These calculated values have been blurred a little, so none is exact

## HfO2 [Pca21], Si on Hf's site next to Sr on Hf's site
approximate HSE06 results
binding energy (positive if they attract) (Si_Hf(0) + Sr_Hf(-2) → Si_Hf–Sr_Hf(-2)): 0.99 eV